Estimated by a model fitted to DFT

yttrium tetraboride (001) [P4/mbm]/lithium hydroxide (001) [P4/nmm] was studied in ML-estimated r2SCAN+rVV10 (remark: this method failed a lab check: work of separation), where its work of separation equals 2.35 J m⁻².
Hf5Te4(100) [I4/m]/ruthenium dioxide (110) [P42/mnm] was studied in ML-estimated r2SCAN+rVV10, where its work of separation equals 2.66 J m⁻².
germanium(111) [Fd-3m]/barium zinc oxysulfide (110) [Cmcm] was studied in ML-estimated r2SCAN+rVV10, where its work of separation equals 1.46 J m⁻².
platinum silicide (101) [Pnma]/ThNi2(0001) [P6/mmm] was studied in ML-estimated r2SCAN+rVV10, where its work of separation equals 3.7 J m⁻².
Within ML-estimated r2SCAN+rVV10, trinickel diselenide (01-12) [R32]/CsHgF3(100) [Pm-3m] (remark: this method failed a lab check: work of separation) is found to have a work of separation of 0.63 J m⁻².
Within ML-estimated r2SCAN+rVV10, SrMg(110) [Pm-3m]/niobium phosphide (001) [I41md] is found to have a work of separation of 2.38 J m⁻².
Pm-3m TaIr3(100) on Fm-3m Ag(100) was studied in ML-estimated r2SCAN+rVV10, where its work of separation equals 3.5 J m⁻².
ruthenium diantimonide (110) [Pnnm]/yttrium borate (100) [Cmcm] was studied in ML-estimated r2SCAN+rVV10, where its work of separation equals 0.75 J m⁻².
Within ML-estimated r2SCAN+rVV10, cobalt monosilicide (111) [P213]/hafnium ditelluride (0001) [P-3m1] is found to have a work of separation of 1.17 J m⁻².
Pd3S(110) [Cmcm]/nickel disilicide (110) [Fm-3m] was studied in ML-estimated r2SCAN+rVV10, where its work of separation equals 2.76 J m⁻².
Within ML-estimated r2SCAN+rVV10, pentaniobium trisilicide (100) [I4/mcm]/hafnium monosilicide (210) [Pnma] is found to have a work of separation of 3.77 J m⁻².
Within ML-estimated r2SCAN+rVV10, lanthanum monoselenide (100) [Fm-3m]/molybdenum monoboride (001) [I41/amd] is found to have a work of separation of 2.16 J m⁻².
Within ML-estimated r2SCAN+rVV10, barium orthotitanate (10-1) [P21/c]/lanthanum gallate (100) [Pnma] is found to have a work of separation of 1.57 J m⁻².
YbIn(111) [Pm-3m]/tetrairon nitride (100) [Pm-3m] was studied in ML-estimated r2SCAN+rVV10, where its work of separation equals 2.78 J m⁻².
Within ML-estimated r2SCAN+rVV10, aluminum diboride (0001) [P6/mmm]/Sr3BiN(100) [Pm-3m] (remark: this method failed a lab check: work of separation) is found to have a work of separation of 1.45 J m⁻².
PdP2O6(010) [Pmna]/arsenic triselenide (010) [P21/c] was studied in ML-estimated r2SCAN+rVV10, where its work of separation equals 0.34 J m⁻².